Estimates, from a fitted model

compound | ML-estimated Debye temperature [kelvins]
Be13 Nd1 902
Rh1 Sb3 Si1 (space group R3̄) 284
Na6W5S7O39 298
BaCo₂As₁.₈P₀.₂ 308
Lu2 O2 Tb1 292
BaGa9Ru2 280
Cu2Se4SnSr 218
Cl3 Nb1 Te1 170
Al2 B2 Sm1 546
As2 Ir2 Sr1 200
In2 Pd1 Sn1 Sr1 193
Pt₀.₀₄₂₅Ni₀.₈₀₇₅V₂Se₄ 268
Ba1 Pt8 225
Cd1 Cs6 S4 129
Co3 S2 Ti2 441
Fe₀.₉₅Ga₀.₀₅ 450
Cu2 In1 Pt1 253
Ta₀.₇Re₀.₃ (space group Im3̄m) 310
Ta₀.₉Hf₀.₁ 246
As3 In2 Li3 296
NaFe₀.₆₈Cu₀.₃₂As 264
As1 Li2 Pt3 222
Se5 V2 219
Au1 Dy1 V1 227
Mn1 O8 W2 345
Rh1 Si1 Sm1 254
CsCu3 164
Co1 Mn2 O3 473
K5 Pb19 106
Al1 C2 Cr1 O9 375
Li₀.₃V₀.₅Nb₀.₅S₂ 352
Rh1 Te3 251